amorphous Si0.8Hf0.2O1.22N0.52 on Ga2AsP was studied in ML-r2SCAN with hybrid band edges (remark: a learned potential made the glass; this method failed a lab check), where its conduction band offset ΔE_c (positive if lower in Ga2AsP) equals 2.52 eV.
Within ML-r2SCAN+rVV10, La8PtSe4S3 (R-3m) is found to have a bulk modulus of 76 GPa.
Within ML-r2SCAN+rVV10 with HSE06 band edges, TiSe2/monolayer PdS2 (remark: this method failed a lab check) is found to have an n-SBH of 1.34 eV.
Within ML-r2SCAN+rVV10, a film of Pt(111) on TaB2(0001) (remark: this method failed a lab check) is found to have an ideal work of separation of 6.14 J/m².
glassy arsenic-antimony-selenium (23 at.% As, 19 at.% Sb and 58 at.% Se) was studied in ML-r2SCAN+D3 (remark: a learned potential made the glass), where its formation energy per atom equals -0.09 eV atom⁻¹.
monoclinic Pt4Ni2Ti3 (C2/m, no. 12) was studied in ML-r2SCAN, where its E_f equals -0.81 eV atom⁻¹.
BaSn2S4 (Pnma) was studied in ML-r2SCAN, where its estimated band-gap energy equals 1.67 eV.
CuPd(110) on AlN(11−20) was studied in ML-r2SCAN+rVV10 with HSE06 band edges, where its n-SBH equals 3.30 eV.
The (100) surface of Hf6ZrIn (Amm2) was studied in ML-RPBE, where its OH adsorption energy using the revised PBE functional of Hammer, Hansen and Nørskov equals -2.19 eV.
Within ML-r2SCAN+rVV10, monoclinic B6H8ClAgN2 (C2/c, no. 15) is found to have an E_f of -0.26 eV atom⁻¹.
the In0.4375Ga0.5625As0.9375Sb0.0625/GaSb heterojunction, coherently strained to (001)-oriented GaSb was studied in ML-HSE06 + SOC (remark: this method failed a lab check), where its valence band offset ΔE_v (positive if lower in GaSb) equals -0.31 eV.
Pt3Ca in contact with HfO2 was studied in ML-r2SCAN (remark: a learned potential made the glass; this method failed a lab check), where its metal gate effective work function equals 4.04 eV.
Within an ML model of a learned potential, amorphous Ge23Y20Ga7S46Se4 is found to have a density (d) of 4.11 g/cc.
Within ML-PBEsol + SOC, tetragonal AlAu2 (P4/nmm, no. 129) is found to have an intrinsic resistivity at 300 K of 11.6 μΩ-cm.
Within ML-r2SCAN, PtZn/ZnO(10-10) is found to have a specific interfacial energy of 1.29 J/m².
Within ML-r2SCAN with HSE06 band edges, YIn3/AlSb(110) (remark: this method failed a lab check) is found to have an n-SBH of 0.84 eV.
Within ML-r2SCAN+rVV10, trigonal Pa2CsP3 (P-3m1, no. 164) is found to have an E_f of -1.13 eV atom⁻¹.
C14H14ClNO4 (P-1) was studied in ML-r2SCAN+rVV10, where its E_f equals -0.26 eV atom⁻¹.
The platinum–titanium anti-site defect pair in hexagonal Pt13CoFe2Ti (P-6m2, no. 187) (charge: 0) was studied in ML-r2SCAN, where its swap energy ΔE_swap for two nearby atoms equals 0.74 eV.
A neutral vacant nitrogen site (Va_N) in monoclinic SnHgN (P2_1/m, no. 11) (N-rich regime) was studied in ML-r2SCAN, where its defect formation energy equals 1.01 eV.
the KF(100)/orthorhombic perovskite BaTiO3(010) heterointerface was studied in ML-r2SCAN+rVV10 with HSE06 band edges, where its valence band offset ΔE_v (positive if lower in BaTiO3) equals -2.58 eV.
the GaAs/GaAsSb (Sb fraction 0.625) heterojunction, coherently strained to (110)-oriented CdSe was studied in ML-HSE06 + SOC (remark: this method failed a lab check), where its conduction band offset ΔE_c (positive if lower in GaAs) equals 0.44 eV.
orthorhombic Ge2SiO6 (Ibam, no. 72) was studied in an ML model of an optimally tuned hybrid with spin-orbit coupling, where its estimated band-gap energy equals 8.18 eV.
A (001)-oriented surface of tetragonal Pd4Ca2GeSb3 (P-4m2, no. 115) was studied in ML-r2SCAN, where its work function φ equals 3.78 eV.